## Tl2MgMnF6 in Fm-3m
ML-PBEsol+U results
static εr: 26.2